At the ML-r2SCAN meta-GGA level, a pair of Bi_Ta and Ta_Bi antisite defects in Bi₃TaO₇ (space group P3₁12, trigonal) (charge: 0) shows an energy to exchange two nearby atoms of 1.5 eV. At the ML-r2SCAN meta-GGA level, As and Ag on each other's sites in Ag3AsS4 (space group Pmn21) (charge: 0) shows an energy to exchange two nearby atoms of 2.0 eV. At the ML-r2SCAN+rVV10 level, In and Cu on each other's sites in Y2CuInS4 (space group Cmcm) (charge: 0) shows an energy to exchange two nearby atoms of 1.5 eV. At the ML-r2SCAN meta-GGA level, the Ge–V exchange defect in V₃Ge (space group Pm3̄n, cubic) (charge: 0) shows an energy to exchange two nearby atoms of 1.4 eV. According to ML-r2SCAN meta-GGA, Au and Sn on each other's sites in Pr3Au6Sn5 (space group Pmmn) (charge: 0) has an energy to exchange two nearby atoms of 0.7 eV. At the ML-r2SCAN+rVV10 level, Ga and In on each other's sites in InGaSb2 (space group R3m) (charge: 0) shows an energy to exchange two nearby atoms of -0.2 eV. According to ML-r2SCAN meta-GGA, Mn and O on each other's sites in Ca2Mn3O5 (space group P1) (charge: 0) has an energy to exchange two nearby atoms of 7.6 eV. According to ML-r2SCAN meta-GGA, a pair of Co_Mg and Mg_Co antisite defects in Mg₂ZnCo₉ (space group Imm2, orthorhombic) (charge: 0) has an energy to exchange two nearby atoms of 0.5 eV. According to ML-r2SCAN meta-GGA, Fe and Si on each other's sites in FeSi2 (space group I4/mmm) (charge: 0) has an energy to exchange two nearby atoms of 3.9 eV. According to ML-r2SCAN meta-GGA, Te and Se on each other's sites in Zn2SeTe (space group R3m) (charge: 0) has an energy to exchange two nearby atoms of -0.1 eV. According to ML-r2SCAN meta-GGA, a pair of Ag_Mg and Mg_Ag antisite defects in Ag₂MgSiS₄ (space group Pmn2₁, orthorhombic) (charge: 0) has an energy to exchange two nearby atoms of 0.3 eV. According to ML-r2SCAN+rVV10, Mo and Tc on each other's sites in TcMoS4 (space group P-6m2) (charge: 0) has an energy to exchange two nearby atoms of 0.0 eV. At the ML-r2SCAN meta-GGA level, a pair of Pb_Ir and Ir_Pb antisite defects in Tb₂Ir₃Pb₅ (space group Ibam, orthorhombic) (charge: 0) shows an energy to exchange two nearby atoms of 1.7 eV. At the ML-r2SCAN meta-GGA level, a pair of P_Mn and Mn_P antisite defects in Mn₅CP₂ (space group Pnma, orthorhombic) (charge: 0) shows an energy to exchange two nearby atoms of 3.5 eV. At the ML-r2SCAN meta-GGA level, a pair of Au_Ca and Ca_Au antisite defects in AuCaZn₄ (space group Immm, orthorhombic) (charge: 0) shows an energy to exchange two nearby atoms of 1.8 eV. At the ML-r2SCAN meta-GGA level, a pair of Sn_Mn and Mn_Sn antisite defects in Mn₃SnC (space group Pm3̄m, cubic) (charge: 0) shows an energy to exchange two nearby atoms of 2.8 eV. According to ML-r2SCAN meta-GGA, a pair of Ca_Cs and Cs_Ca antisite defects in CaCs₄P₂ (space group P4₂/mnm, tetragonal) (charge: 0) has an energy to exchange two nearby atoms of 0.6 eV. At the ML-r2SCAN+U level, the Ca–V exchange defect in CaVO₃ (space group Cmcm, orthorhombic) (charge: 0) shows an energy to exchange two nearby atoms of 3.7 eV. According to ML-r2SCAN+rVV10, Mn and Zr on each other's sites in ZrMn3Se8 (space group P-6m2) (charge: 0) has an energy to exchange two nearby atoms of 0.1 eV. According to ML-r2SCAN meta-GGA, a pair of C_Ru and Ru_C antisite defects in ScRu₂GaC (space group P3m1, trigonal) (charge: 0) has an energy to exchange two nearby atoms of 3.7 eV. At the ML-r2SCAN meta-GGA level, a pair of Mg_Cu and Cu_Mg antisite defects in YMgCu₄ (space group F4̄3m, cubic) (charge: 0) shows an energy to exchange two nearby atoms of 0.9 eV. According to ML-r2SCAN meta-GGA, a pair of Bi_Nb and Nb_Bi antisite defects in NbBi₂ (space group Fddd, orthorhombic) (charge: 0) has an energy to exchange two nearby atoms of 3.2 eV. At the ML-r2SCAN meta-GGA level, a pair of N_H and H_N antisite defects in C₁₃H₁₈N₂O₂S (space group P1̄, triclinic) (charge: 0) shows an energy to exchange two nearby atoms of 0.5 eV. At the ML-r2SCAN meta-GGA level, a pair of Sc_Ni and Ni_Sc antisite defects in Sc₃Ni₂₀B₆ (space group Fm3̄m, cubic) (charge: 0) shows an energy to exchange two nearby atoms of 2.0 eV. At the ML-r2SCAN meta-GGA level, the Ca–V exchange defect in calcium orthovanadate (space group Cmce, orthorhombic) (charge: 0) shows an energy to exchange two nearby atoms of 5.7 eV. At the ML-r2SCAN+U level, Zn and Mo on each other's sites in Mn2V4ZnMo2O19 (space group P1) (charge: 0) shows an energy to exchange two nearby atoms of 2.1 eV. According to ML-r2SCAN meta-GGA, a pair of Tl_Cd and Cd_Tl antisite defects in thallium cadmium fluoride (space group R3c, rhombohedral) (charge: 0) has an energy to exchange two nearby atoms of 1.2 eV. At the ML-r2SCAN meta-GGA level, Rh and La on each other's sites in La4Rh3Pd (space group Pmm2) (charge: 0) shows an energy to exchange two nearby atoms of 3.8 eV. At the ML-r2SCAN+rVV10 level, a pair of Ti_Cu and Cu_Ti antisite defects in TiCu₃P₂ (space group Pmn2₁, orthorhombic) (charge: 0) shows an energy to exchange two nearby atoms of 1.8 eV. According to ML-r2SCAN meta-GGA, a pair of Mg_Sc and Sc_Mg antisite defects in Sc₂Mg₃Pd₂ (space group Cmmm, orthorhombic) (charge: 0) has an energy to exchange two nearby atoms of 0.6 eV. At the ML-r2SCAN meta-GGA level, a pair of W_Pt and Pt_W antisite defects in W₃PtN (space group Pm3̄m, cubic) (charge: 0) shows an energy to exchange two nearby atoms of 1.6 eV. At the ML-r2SCAN meta-GGA level, a pair of Ni_Bi and Bi_Ni antisite defects in Sc₂Ni₂BiSb (space group Pm, monoclinic) (charge: 0) shows an energy to exchange two nearby atoms of 4.4 eV.